Estimates, from a fitted model

Columns: ML-estimated room-temperature thermal conductivity [W m⁻¹ K⁻¹]; ML-estimated highest phonon frequency [wavenumbers]
Cd₄.₈Nd₀.₂I₃O₁₂F 0.98 757
InSnTe3 0.56 196
Ti8TlSi7 7.9 469
rhombohedral Ge₂H₂S₃ (R3̄) 1.98 1838
Hg₀.₆Mg₀.₄Se 0.79 303
Yb₂HgS₄ 1.57 327
GePbS₂ 0.84 326
OCl₂ 2.39 853
NaSrGaSe₃ 1.12 273
Y₀.₄Ho₁.₆CrSbO₇ 2.37 781
Cd₀.₇₁Mg₀.₂₉Se 3.00 280
monoclinic Sc₀.₃₇Yb₁.₆₃Si₂O₇ (C2/m) 4.00 1053
InClO 6.3 600
orthorhombic ordered HgTe₀.₇₅S₀.₂₅ (Pmn2₁) 0.58 261
Sn₂CoO₅ 7.7 733
RbZn₂S₃ 2.37 365